ML-HSE06 + spin-orbit coupling predicts that CdTe/Hg0.625Cd0.375Te on CdTe(001) (remark: this method failed a lab check) has an electron barrier from the first layer into the second of -0.8 eV.
ML-HSE06 + spin-orbit coupling predicts that the CdS/In₀.₅Al₀.₅As heterojunction, pseudomorphic on GaAs(001) (remark: this method failed a lab check) has an electron barrier from the first layer into the second of 0.8 eV.
ML-HSE06 + spin-orbit coupling gives the Si₀.₄₀₆₂₅Ge₀.₅₉₃₇₅/In₀.₄₃₇₅Al₀.₅₆₂₅As heterojunction, pseudomorphic on Si₀.₇₈₁₂₅Ge₀.₂₁₈₇₅(001) (remark: this method failed a lab check) an electron barrier from the first layer into the second of 0.1 eV.
ML-HSE06 + spin-orbit coupling predicts that In0.5625Ga0.4375As0.8125P0.1875/ZnSe0.6875Te0.3125 on InAs(001) (remark: this method failed a lab check) has an electron barrier from the first layer into the second of 0.7 eV.